Wherever a method is named below, the value is a machine-learned estimate of what it would give, not a calculation or measurement. Some random noise has been added.

For S on Se's site next to Ta on W's site in 2H-WSe2 (P63/mmc), the pairing energy (positive if bound) for neutral pair from neutral constituents at the ML-DFT-HSE06 level of theory is 0.1 eV.
In this work, the relaxed adhesion energy (work per area to split the interface, minimized over which surface keeps the impurity) for the Rh(111)-on-HfO2(001) (baddeleyite structure) interface carrying 6.3e14 S atoms per square centimetre (remark: this method failed a lab check: a work of adhesion's change between two substrates) at the ML-r2SCAN+rVV10 level is 0.5 J m-2.
For the Sn(100)-on-Ti-terminated Ti5Si3(0001) (Mn5Si3 structure) interface carrying 3.5e14 atoms/cm² of F (remark: this method has passed no lab check, and failed one on pairs that react), the work of separation after relaxation at the ML-r2SCAN+rVV10 level of theory is 1.6 J m-2.
Property: binding energy (positive if they attract) (between neutral defects); system: a Zr–Cr defect pair (Zr_In–Cr_In) in CuAu-I ordered InGaAs2 (chemically ordered alloy); ML-DFT-HSE06 value: 0.4 eV.
The predicted binding energy (positive if they attract) (between neutral defects) for Ru on Ti's site next to Si on O's site in rutile TiO2 (P42/mnm), using ML-DFT-HSE06, is 1.6 eV.
Next is the complex formed when a single Co interstitial joins a cluster of two In substituted next to a vacancy in Ge, where ML-DFT-HSE06 puts the sequential binding energy (energy with which the preformed neutral cluster holds one further neutral interstitial) at about 1.8 eV.
